Neither calculated nor measured, every value below is a machine-learned model's estimate of what the named method would find. Some random noise has been added.

The surrogate r²SCAN+rVV10 value of the work of separation (relaxed separated slabs minus the joined interface, per unit area, with the impurity on its preferred side) for GaN(10-10) covered first with oxygen at 0.72 monolayer coverage and then with Ta(110) (remark: this method failed its lab check) is about 1.54 J m⁻².
The surrogate DFT (r2SCAN) relaxed film-substrate work of separation for the In(101)/VN(001) interface after the addition of a sheet density of 2.2e14 boron atoms per cm² (remark: not checked against measurements) is 0.9 J m⁻².
For a system consisting of the (O_i–C_Sc) defect complex in cubic scandium oxide, the surrogate hybrid DFT (HSE06) E_bind (energy released on pairing) for neutral defects is 4.5 eV.
Here the segregation energy for a-Ta0.7La0.3O2.2 on Si(001) with a single fluorine interstitial at the interface (remark: an idealized interface; a learned potential made the glass) is given by surrogate DFT (r2SCAN) as about -1.66 eV.
